Surrogate-model predictions

ML-estimated r2SCAN run on SiC (P63mc), Zn migration by the vacancy mechanism, 4H, on Si's site, paired with a vacancy of Si, charge +2 finished: rate-limiting migration barrier = 4.41 eV